Estimated by a model fitted to DFT

## orthorhombic AuSn4(010)/orthorhombic ThSe2(100) interface
ML-predicted r2SCAN+rVV10 results
remark: this method failed a lab check: work of separation
work of separation: 0.5 J/m²